{"compound": "amorphous Ag46Zn36Sn18 oxide", "method": "ML-r2SCAN", "remark": "a learned potential made the glass", "DC dielectric constant": 15}
{"compound": "PrHg(110) grown on InAs(110)", "method": "ML-r2SCAN+rVV10", "remark": "this method failed a lab check", "work per unit area to separate the interface into two free surfaces [J m⁻²]": 1.6}